Predictions of a model fitted to DFT for known or invented materials (not first-principles results).

Sc-Mo-Ru compound ScMoRu (No. 63); ML-r2SCAN meta-GGA; imaginary part of the dielectric constant due to interband transitions at 0.75 eV 38